{"compound": "orthorhombic Hg₂BeS₃", "space_group": "Cmc2₁, No. 36", "system": "point defect Hgᵢ", "method": "ML-HSE06", "remark": "further charges may be stable", "(+/0) thermodynamic transition level above the valence band edge [eV]": 1.6}
{"compound": "orthorhombic gallium(III) molybdate", "space_group": "Pbcn, No. 60", "system": "point defect Oᵢ", "method": "ML-HSE06", "remark": "further charges may be stable", "(+/0) thermodynamic transition level above the valence band edge [eV]": 1.4}
{"compound": "tetragonal BaMgSbF", "space_group": "P4/nmm, No. 129", "system": "point defect Al_Mg", "method": "ML-r2SCAN with HSE06 band edges", "remark": "further charges may be stable", "(+/0) thermodynamic transition level above the valence band edge [eV]": 1.6}
{"compound": "cubic trizirconium tetranitride", "space_group": "I4̄3d, No. 220", "system": "point defect Hᵢ", "method": "ML-HSE06", "remark": "further charges may be stable", "(+/0) thermodynamic transition level above the valence band edge [eV]": 1.6}